Estimated by a model fitted to DFT

ML-predicted r2SCAN+rVV10 run on V2GaC(10-10) (P63/mmc)/Cs(110) (Im-3m) finished: interface separation energy = 0.8 J/m²